These calculated values have been blurred a little, so none is exact

compound  case  method  remark  result
polar orthorhombic HfO2  complex of F substituting for O and a Hf vacancy  approximate HSE06  F_O–v_Hf can rearrange into a lower defect; v_Hf can rearrange into a lower defect  binding energy (positive if they attract) (F_O(+1) + v_Hf(-2) → F_O–v_Hf(-1)) 1.12 eV
4H-SiC  B on the C site paired with Sc at a Si site  approximate HSE06  B_C–Sc_Si(+3) can rearrange into a lower defect; B_C–Sc_Si(+3) has rearranged away from the named sites; B_C–Sc_Si can rearrange into a lower defect  binding energy of the +3 complex 1.52 eV